Surrogate-model predictions for real and hypothetical materials

ML-r2SCAN+rVV10 gives monoclinic BaMgHg4As2S9 (#15) a density-of-states mass of conduction electrons of 0.77 m_e.

ML-r2SCAN+rVV10 gives La3MgGaTe7 (P63) a density-of-states mass of conduction electrons of 1.49 m_e.

ML-r2SCAN meta-GGA gives monoclinic aluminum titanate (Al2TiO5) (#12) a density-of-states mass of conduction electrons of 4.9 m_e.

ML-r2SCAN meta-GGA predicts that MgYO(BO3) (Pmc21) has a density-of-states mass of conduction electrons of 0.58 m_e.

ML-r2SCAN meta-GGA predicts that rhombohedral Sm4Ge3S12 (#161) has a density-of-states mass of conduction electrons of 5.6 m_e.

ML-r2SCAN meta-GGA gives orthorhombic Rh2BrF5 (#71) a density-of-states mass of conduction electrons of 4.2 m_e.

ML-r2SCAN+U predicts that MgV2O4 (Pbcm) has a density-of-states mass of conduction electrons of 8.8 m_e.

ML-r2SCAN meta-GGA predicts that tetragonal Ag2PaNbO6 (#123) has a density-of-states mass of conduction electrons of 1.62 m_e.